Task: estimate the ML-HSE06 result for a P vacancy defect (Vac$_\text{P}$) in Li$_3$Be$_3$As$_2$P (Cmme, orthorhombic) (remark: further charges may be stable).
Answer: acceptor ionization energy (1−/0) 1.74 eV

Task: estimate the ML-r2SCAN+rVV10 with HSE06 band edges result for Ca on the Pb site (Ca$_\text{Pb}$) in PbO (P4/nmm, tetragonal) (remark: further charges may be stable).
Answer: (0/1+) defect level above the top of the valence band 0.01 eV